Surrogate-model predictions

With surrogate r2SCAN+rVV10, we obtain for Cmcm AgCuS(001) on Fm-3m Na2O(111) a work of interfacial separation of 0.82 J/m2.
Calculations on Imm2 Cu2SnTe3(010) on Fm-3m ThGe(100) with surrogate r2SCAN+rVV10 yield a work of interfacial separation of 1.09 J/m2.
Calculations on Im-3m K(110) on P-43m Cu3VSe4(100) with surrogate r2SCAN+rVV10 (remark: this method failed a lab check: work of separation) yield a work of interfacial separation of 1.1 J/m2.
Calculations on cubic Ni<sub>3</sub>Ge(111)/tetragonal Ta<sub>2</sub>Si(112) with surrogate r2SCAN+rVV10 yield a work of interfacial separation of 4.5 J/m2.
With surrogate r2SCAN+rVV10, we obtain for P42/mnm RuO2(100) on R-3m TlSbTe2(0001) (remark: this method failed a lab check: work of separation) a work of interfacial separation of 0.66 J/m2.
With surrogate r2SCAN+rVV10, we obtain for Be(0001) on top of baddeleyite-structured ZrO<sub>2</sub>(111) (remark: this method failed a lab check: a work of adhesion's change between two substrates) a work of separation (WoS) of 1.19 J/m2.
Calculations on orthorhombic Ir<sub>2</sub>Si(100)/tetragonal BaMoO<sub>4</sub>(112) with surrogate r2SCAN+rVV10 (remark: this method failed a lab check: work of separation) yield a work of interfacial separation of 1.06 J/m2.
With surrogate r2SCAN+rVV10, we obtain for rhombohedral PtCoO<sub>2</sub>(01-12)/tetragonal Sr<sub>2</sub>ZnN<sub>2</sub>(110) (remark: this method failed a lab check: work of separation) a work of interfacial separation of 1.52 J/m2.
Calculations on cubic Pt(100)/tetragonal Ni<sub>2</sub>B(110) with surrogate r2SCAN+rVV10 yield a work of interfacial separation of 4.36 J/m2.
With surrogate r2SCAN+rVV10, we obtain for cubic Co<sub>2</sub>MnSi(110)/cubic Si(110) (remark: this method failed a lab check: work of separation) a work of interfacial separation of 3.58 J/m2.
With surrogate r2SCAN+rVV10, we obtain for P63/mmc BaAgSb(0001) on P42/mnm SnO2(101) a work of interfacial separation of 1.07 J/m2.
With surrogate r2SCAN+rVV10, we obtain for cubic NdMg<sub>2</sub>(111)/orthorhombic OsP<sub>2</sub>(010) (remark: this method failed a lab check: work of separation) a work of interfacial separation of 2.96 J/m2.